{"formula": "Mn4 O12 Sb3 Y1", "sg": "Im-3, cubic", "xc": "ML-r²SCAN+U", "incompressibility [GPa]": 147}
{"formula": "SnTe(110) [Fm-3m] grown on MoSe2(0001) [P63/mmc]", "xc": "ML-r²SCAN+rVV10 with HSE06 band edges", "valence band lineup (SnTe measured from MoSe2) [eV]": 0.9}